{"compound": "Sr₇HfB₆O₁₈", "space_group": "R3̄", "system": "N(O) defect", "method": "ML-hybrid DFT (HSE06)", "remark": "further charges may be stable", "transition level above valence band (+1/0) [eV]": 0.6}
{"compound": "InAu₂Mg₃", "space_group": "P4/mmm", "method": "ML-DFT (r2SCAN)", "plasma frequency [eV]": 8.2}